Surrogate-model predictions

With ML-DFT-HSE06, we obtain for the Cu-vacancy pair (Cu_{i}–v_{Hf}) in monoclinic hafnium oxide [P21/c] (remark: shallow levels aren't counted) a charge-state transition level (2-/-) referenced to the VBM of 1.9 eV.